Approximate values from a learned model for known or invented materials (not calculations)

With ML-HSE06 hybrid DFT, we obtain for BaSrCaP2 (P42nm) an index of refraction (n) of 2.46.